Estimated by a model fitted to DFT

Calculations on O on C's site next to Sc on C's site in 4H-SiC (space group P63mc) with ML-estimated DFT-HSE06 (remark: shallow levels aren't counted) yield a (2+/+) charge transition level below the CBM of 2.33 eV.

With ML-estimated DFT-HSE06, we obtain for the Ag(Si)-Na(i) associate in Si (remark: shallow levels aren't counted) a (-/2-) charge transition level below the CBM of 0 eV.